Estimates, from a fitted model

# ML-estimated lattice constant [Å]
K3EuSi2O7 [P63/mcm] is 9.2
Hf1 Mn1 Mo1 Ti1 Zr1 [Im-3m] is 5.92
ErSc3B4O12 [R32] is 8.7
In2 Li4 Sr1 [I4/mcm] is 8.0
O1 P1 Sm1 [P4/nmm] is 4.21
Co2 Nb9 S6 [P-62m] is 9.4
Li7 P1 Se6 [P213] is 9.7
Pr21Fe8N7C12 [Fm-3m] is 9.7
Ca2 K1 [P63/mmc] is 7.5
Cr2 Mg6 S10 [P-62c] is 8.7
CeOs4S12 [Im-3] is 9.4
Ni1 O2 Pt1 [R-3m] is 2.85
As4 Eu1 Fe4 S1 [I4/mmm] is 4.14
TiCuSb2 [P4/nmm] is 4.06
Co2.65MnGa0.35 [Fm-3m] is 5.39
As2 Na2 S6 Si1 [P-3] is 8.0
Er1 Ge9 Ni3 [R32] is 7.3
Ti6AlPbC4 [P63/mmc] is 3.09
Cr5As4 [I4/m] is 9.1
O7 P3 Rb2 [P31c] is 9.0
F6 Fe1 K3 [Fd-3] is 9.7
K2GeCl6 [Fm-3m] is 10.1
Eu1 Ge4 Ir4 O2 [I-42m] is 7.4
BaZnP [P63/mmc] is 4.24